Estimates for ideal, clean interfaces

When orthorhombic HfSi (210) deposited on rhombohedral Ga₂O₃ (011̄2) is calculated with ML-estimated r2SCAN+rVV10 (remark: this method failed a lab check: work of separation), the work of separation (WoS) is 2.09 J/m^2. When full-Heusler Co₂FeAl (110) deposited on orthorhombic Hf₃AlN (021) is calculated with ML-estimated r2SCAN+rVV10, the work of separation (WoS) is 4.15 J/m^2. We ran ML-estimated r2SCAN+rVV10 on Be (0001) bonded to Nb₂O₅ (110) (remark: this method failed a lab check: a work of adhesion's change between two substrates) and found that its interfacial cleavage energy is 1.1 J/m^2. We ran ML-estimated r2SCAN+rVV10 on cubic Rb₂TeCl₆ (111) deposited on rhombohedral NiCl₂ (0001) and found that its work of separation (WoS) is 0.23 J/m^2. When Ni (001) bonded to Sn-terminated Ti₂SnC (0001) is calculated with ML-estimated r2SCAN+rVV10 (remark: this method has passed no lab check, and failed one on pairs that react), the interfacial cleavage energy is 3.62 J/m^2. When Cu₃Au (111) bonded to corundum-structured Al₂O₃ (011̄2) is calculated with ML-estimated r2SCAN+rVV10 (remark: this method failed a lab check: a work of adhesion's change between two substrates), the interfacial cleavage energy is 1.23 J/m^2. When Mo (110) bonded to B-terminated Mo₂B (001) is calculated with ML-estimated r2SCAN+rVV10 (remark: this method has passed no lab check, and failed one on pairs that react), the interfacial cleavage energy is 5.39 J/m^2. When orthorhombic FeAl₃Si₂ (100) deposited on tetragonal AgAlSe₂ (101) is calculated with ML-estimated r2SCAN+rVV10 (remark: this method failed a lab check: work of separation), the work of separation (WoS) is 1.13 J/m^2.